compound	symmetry	case	functional	ionization potential [eV]
Ba2YAg5S6	C2/m	(31-1) facet, from the bulk band edges	ML-DFT-HSE06	5.1
AgBiO2	P-4n2	(001) facet, from the bulk band edges	ML-DFT-HSE06	5.3